Predictions of a model fitted to DFT (not first-principles results).

Calculations on a C9H13CuN4S4(100) slab (space group No. 2) with ML-r²SCAN+rVV10 yield a surface formation energy of 0.15 J/m².
With ML-r²SCAN, we obtain for Sb2(PO4)3 (space group No. 148) a heat of formation of -1.99 eV per atom.
With ML-r²SCAN with HSE06's shift, we obtain for amorphous Ta2O5–ZnO–HfO2 (36.1 mol% Ta2O5, 46.3 mol% ZnO, 17.7 mol% HfO2) (remark: a learned potential made the glass; this method failed a lab check) an estimated Eg (Tauc) of 4.74 eV.
With ML-DD-RSH-CAM, we obtain for F vacancy in YOF (space group P4/nmm) (remark: further charges may be stable) a (+/0) thermodynamic transition level above the valence band edge of 5.97 eV.
With ML-HSEsol, we obtain for ordered Ba0.5Sr0.5O (space group No. 166) (remark: without LO-TO splitting) a highest optical phonon frequency at Γ of 393 cm-1.
Calculations on In3Ag (space group No. 123) with ML-r²SCAN yield a B0 of 49.0 GPa.
Calculations on cubic Ir(111)/fcc Au(110), lattice match 4 with ML-r²SCAN+rVV10 (remark: this method failed a lab check) yield an ideal work of separation (W_sep) of 3.16 J/m².
Calculations on B2H2Cl2Cu2As3 (space group No. 52) with ML-HSE yield an estimated E_gap of 2.18 eV.
Calculations on a lead substitutional on sulfur (PbS) in discandium trisulfide (space group No. 70) with an ML model of the study of a defect (r²SCAN, against HSE06's band edges) (remark: further charges may be stable) yield a ΔHf of the defect at EF = E_VBM + Eg/2 in its most favorable growth limit of 1.43 eV.
With ML-r²SCAN+U, we obtain for La12Rh6O25 (space group No. 21) a B0 of 143 GPa.
Calculations on K2LiLuF6 (space group Fm-3m) with ML-r²SCAN+rVV10 yield a hole eff. mass of 5.0 mₑ.
With ML-HSE, we obtain for Cs3Na3Bi2RhF15 (space group No. 38) an estimated E_gap of 4.40 eV.
Calculations on CuCd3F8 (space group No. 1) with ML-r²SCAN+U yield a B0 of 85 GPa.
Calculations on monolayer WSSe (Se side down) on PdBi2 with ML-r²SCAN+rVV10 with HSE06 band edges (remark: this method failed a lab check) yield an n-type SBH of 0.66 eV.
With ML-r²SCAN+rVV10, we obtain for NbS2ICl (space group P-1) a hole eff. mass of 2.59 mₑ.
With ML-r²SCAN+U, we obtain for TlVZnF8 (space group No. 60) a rigidity modulus of 15.6 GPa.
Calculations on Co14Ga15N (space group P4) with ML-r²SCAN yield an intraband plasma frequency of 2.69 eV.
Calculations on amorphous La54Zr46 oxynitride with 45% N with ML-r²SCAN+rVV10 (remark: a learned potential made the glass) yield an E-modulus of 93 GPa.
Calculations on KZr3C2S2 (space group No. 166) with ML-r²SCAN yield a rigidity modulus of 79 GPa.
Calculations on Mn3AlO8 (space group No. 166) with ML-HSE yield an estimated E_gap of 2.38 eV.
Calculations on a barium substitutional on cesium (BaCs) in double perovskite Cs2NaErCl6 (growth conditions giving the lowest defect formation energy) with ML-r²SCAN+rVV10 with HSE06 band edges (remark: further charges may be stable) yield a formation energy with the Fermi level at midgap of -0.89 eV.
With ML-r²SCAN, we obtain for NiIrIn2 (space group No. 123) a rigidity modulus of 52 GPa.
With ML-r²SCAN, we obtain for GeSb(PO4)3 (space group R-3) a heat of formation of -2.10 eV per atom.
With ML-r²SCAN, we obtain for a TiFe4P2(301) slab (space group No. 136) a workfunction of 4.30 eV.
Calculations on Sr2SnS4 (space group No. 40) with ML-r²SCAN+rVV10 yield a rigidity modulus of 18.4 GPa.
With ML-r²SCAN with HSE06 band edges, we obtain for the Yb/c-BN(001) contact (remark: this method failed a lab check) an n-type SBH of 3.42 eV.
With ML-HSE, we obtain for C16H20BrN (space group P21) an estimated E_gap of 4.71 eV.
With ML-r²SCAN, we obtain for CaRuGe3 (space group No. 223) a heat of formation of -0.37 eV per atom.
With ML-HSE06 on a learned potential's paths, we obtain for interstitial cesium diffusion in CsMg4SbTe3 (space group No. 4) (ion charge: 2, path: the easiest) a diffusion energy barrier of 0.32 eV.
With ML-r²SCAN, we obtain for BaSr2Ga3Ge2Rh2 (space group No. 146) an intraband plasma frequency of 2.73 eV.
Calculations on TaScBi2 (space group No. 186) with ML-r²SCAN yield a rigidity modulus of 41.0 GPa.
With ML-r²SCAN with HSE06 band edges, we obtain for LaPb3 on GaN(10-10) (remark: this method failed a lab check) an n-type SBH of 0.92 eV.